Estimates, from a fitted model

Columns: ML-estimated band gap [eV]; ML-estimated bulk modulus [GPa]; ML-estimated formation enthalpy [eV/atom]; ML-estimated high-frequency permittivity
LiIrAsO₅ (space group Pna2₁): 1.40 78 -1.45 4.92
MnAsSe3: 1.58 33 -0.42 9.5
Te2GeCl: 1.19 21 -0.37 8.7
HfAg2Se3: 1.04 49 -0.78 9.6
KNiBr₃: 2.61 20 -1.24 3.36
K₂In₃AgO₆: 2.83 100 -1.66 3.77
Zn₀.₇₅Cd₀.₂₅Te: 2.00 47 -0.56 7.2
Rb₃NdF₆: 9.13 31 -3.50 1.99